Rough figures, taken from calculations and perturbed at random

ferroelectric orthorhombic HfO$_2$, nearest-neighbor C$_\text{O}$–C$_\text{O}$ pair
functional: approximate HSE06
remark: a level of C_O–C_O may be missing
binding energy for (C$_\text{O}$-C$_\text{O}$)′′ from C$_\text{O}$′ + C$_\text{O}$′ (energy cost of separating the pair): 2.8 eV